Estimates for ideal, clean interfaces

* Pb(001) on TaB(101) (CrB structure): ML-estimated r2SCAN+rVV10 (remark: this method has passed no lab check, and failed one on pairs that react) interfacial cleavage energy 1.87 J m-2
* Im-3m W(110) on I4/mcm Pt3Ge(112): ML-estimated r2SCAN+rVV10 work of separation (WoS) 4.92 J m-2
* L12 HfIr3(100) grown on cubic FeRh(110): ML-estimated r2SCAN+rVV10 work of separation (WoS) 5.13 J m-2
* C2/c Al2Ge2O7(11-1) on Fm-3m LiBr(110): ML-estimated r2SCAN+rVV10 work of separation (WoS) 0.6 J m-2
* Pnma Ru2Si(010) on Ibam Ba2ZnBi2(010): ML-estimated r2SCAN+rVV10 (remark: this method failed a lab check: work of separation) work of separation (WoS) 1.55 J m-2
* fcc Cu(100) grown on α-Ti2Se(110): ML-estimated r2SCAN+rVV10 work of separation (WoS) 2.8 J m-2
* CaWO4(001) (scheelite structure)/In(101) interface: ML-estimated r2SCAN+rVV10 (remark: this method failed a lab check: a work of adhesion's change between two substrates) interfacial cleavage energy 0.36 J m-2
* pyrite-type PdAs2(110) grown on orthorhombic PdP2O6(010): ML-estimated r2SCAN+rVV10 (remark: this method failed a lab check: work of separation) work of separation (WoS) 0.64 J m-2